# Estimates from a network trained on simulations for known or invented materials (not calculations)

We ran ML-DFT (r2SCAN) on a Pt3Y/SiO2 gate stack (remark: a learned potential made the glass; this method failed a lab check) and found that its WF_eff is 4.22 eV.
When crystalline Cd3TiC4 on amorphous Al2O3 is calculated with ML-DFT (r2SCAN) (remark: a learned potential made the glass; this method failed a lab check), the WF_eff is 3.94 eV.
We ran ML-DFT (r2SCAN) on a Cd3Mg/Al2O3 gate stack (remark: a learned potential made the glass; this method failed a lab check) and found that its WF_eff is 3.56 eV.
We ran ML-DFT (r2SCAN) on a crystalline Ag3Pt/HfO2 gate stack, with 4.5 O/nm² at the interface (remark: a learned potential made the glass; this method failed a lab check) and found that its WF_eff is 6.15 eV.
When a NbTa/Al2O3 gate stack, with 4.5 O/nm² at the interface is calculated with ML-DFT (r2SCAN) (remark: a learned potential made the glass; this method failed a lab check), the WF_eff is 4.11 eV.
We ran ML-DFT (r2SCAN) on a largely disordered TaY/HfO2 gate stack (remark: a learned potential made the glass; this method failed a lab check) and found that its WF_eff is 3.40 eV.
When a MoNi/Al2O3 gate stack is calculated with ML-DFT (r2SCAN) (remark: a learned potential made the glass; this method failed a lab check), the WF_eff is 4.29 eV.
We ran ML-DFT (r2SCAN) on a Ni3Y/Al2O3 gate stack (remark: a learned potential made the glass; this method failed a lab check) and found that its WF_eff is 3.71 eV.
We ran ML-DFT (r2SCAN) on a largely disordered NiPb/HfO2 gate stack (remark: a learned potential made the glass; this method failed a lab check) and found that its WF_eff is 4.18 eV.
We ran ML-DFT (r2SCAN) on Bi3Co on amorphous ZrO2 with 7 O/nm² between them (remark: a learned potential made the glass; this method failed a lab check) and found that its WF_eff is 4.92 eV.
We ran ML-DFT (r2SCAN) on crystalline Mo3ReC4 on amorphous HfSiO4 with 2 O/nm² between them (remark: a learned potential made the glass; this method failed a lab check) and found that its WF_eff is 5.09 eV.
When a crystalline AgCd/SiO2 gate stack is calculated with ML-DFT (r2SCAN) (remark: a learned potential made the glass; this method failed a lab check), the WF_eff is 4.06 eV.
We ran ML-DFT (r2SCAN) on crystalline InSbN2 on amorphous HfO2 (remark: a learned potential made the glass; this method failed a lab check) and found that its WF_eff is 4.21 eV.
We ran ML-DFT (r2SCAN) on a Zn3Ni/Al2O3 gate stack (remark: a learned potential made the glass; this method failed a lab check) and found that its WF_eff is 3.76 eV.
When a crystalline AlZrN2/HfO2 gate stack, with 2 O/nm² at the interface is calculated with ML-DFT (r2SCAN) (remark: a learned potential made the glass; this method failed a lab check), the WF_eff is 3.48 eV.
When crystalline Ta3NbC4 on amorphous ZrO2 is calculated with ML-DFT (r2SCAN) (remark: a learned potential made the glass; this method failed a lab check), the WF_eff is 3.91 eV.